Output of a DFT surrogate for real and hypothetical materials (not first-principles results):

- H-terminated diamond (110) with a Ti₂AlC overlayer: ML-r²SCAN with HSE06 band edges (remark: this method failed a lab check) n-type Schottky barrier 4.91 eV
- BrMoO₄Y (P1̄, No. 2): ML-hybrid DFT (HSE06) estimated band gap 2.92 eV
- amorphous SiO₂/HfO₂ stack with an oxide layer whose cations are 75% terbium and 25% europium: ML-DFT (r2SCAN) (remark: a learned potential made the glass; this method failed a lab check; the HfO2 is largely crystalline) threshold voltage shift -0.424 V
- NaF (100)/4H SiC (112̄0): ML-r²SCAN+rVV10 (remark: this method failed a lab check) work per unit area to separate the interface into two free surfaces 1.11 J/m²